material=K2CdCl4 (I4/mmm), property=ML-estimated lattice parameter, value=4.86 angstroms